Machine-learning estimates:

ML-DFT (r2SCAN) gives NaPtIO6 (space group No. 149) a hole effective mass of 5.9 mₑ.
ML-DFT (r2SCAN) gives CsK3ZnO3 (space group No. 9) a hole effective mass of 15.3 mₑ.
ML-DFT (r2SCAN) gives Y3Al4In2Bi3S18 (space group No. 160) a hole effective mass of 1.87 mₑ.
ML-r2SCAN+rVV10 predicts that RbBi2Cl7 (space group No. 65) has a hole effective mass of 0.44 mₑ.
ML-r2SCAN+U predicts that V(AsO4)F (space group No. 15) has a hole effective mass of 9.1 mₑ.
ML-r2SCAN+rVV10 gives C18Li8S6 (space group No. 14) a hole effective mass of 1.15 mₑ.
ML-r2SCAN+U+rVV10 predicts that CoSnTa2O8 (space group Cmmm) has a hole effective mass of 7.0 mₑ.
ML-DFT (r2SCAN) predicts that Na3CrN3 (space group Cmc21) has a hole effective mass of 3.3 mₑ.
ML-HSE06 with spin-orbit coupling where it matters, averaged at 300 K, over all directions predicts that AgGa3As2Se2 (space group No. 217) has an average hole effective mass (HSE06) of 0.55 mₑ.
ML-r2SCAN+rVV10 predicts that Sc7P7WSe31 (space group No. 15) has a hole effective mass of 4.3 mₑ.
ML-r2SCAN+rVV10 predicts that Ge3Ir2Se3 (space group No. 148) has a hole effective mass of 0.188 mₑ.
ML-DFT (r2SCAN) predicts that CdNiIO6 (space group P-31c) has a hole effective mass of 5.0 mₑ.